Estimates, from a fitted model

# ML-estimated band-gap energy [eV]
Sr1.97Ca0.03NiWO6 3.18
InAs0.04Sb0.96 0.17
I5Ta 1.34
RhSbS0.8O3.2 1.80
GaSb0.2As0.8 0.96
Ag6Bi3K3O13Si2 2.51
Cd0.02Mg2.98Bi2 0.19
B2Br2MnN2 4.19
Co0.01Os0.99Sb2 (Pnnm, #58) 0.26
CrO6Se2Tl 2.96
Ge0.04Pb0.97Se0.96S0.03 0.25
Nb2S6SnTl2 0.90
Cd3.8Mg0.2As2S 0.77
BaCdH3O2Sb 1.93
Zn0.8Cd0.2P2 2.01
Zn0.99Mn0.01O 3.31
Ga2Na2O15Se4Y2 4.98
BCu2I2KO3 3.25
Nd0.5Tb1.5O3 4.46
GaHo3MnS7 2.19
In0.06Ga0.94N 3.03
Cu2.1Zn1.02Ge0.539In0.231Si0.2Se4 1.45
InHg4As4.8Br1.2 1.14
F10NaP3 7.60
NaPSe2 2.07
B3Ba7F5S9 3.37
Li2Gd0.28Ge0.72Se3 (Imm2, #44) 2.06
Bi2Fe0.6Pb2.4S6 0.65
Rb0.95K0.05Ti2P3O12 3.34
AsRhS 1.32
Ag2HgSSe3Sn 0.99
CdK4Sb2 (R-3m, #166) 1.28